Estimates for ideal, clean interfaces

crystal	method	remark	separation work [J/m²]
ThSe (100) (Fm-3m)/Co$_{2}$B (110) (I4/mcm) junction	surrogate r²SCAN+rVV10	-	3.17
Pt$_{3}$Si (110) (C2/m)/MgF$_{2}$ (101) (P4$_{2}$/mnm) junction	surrogate r²SCAN+rVV10	this method failed a lab check: work of separation	0.62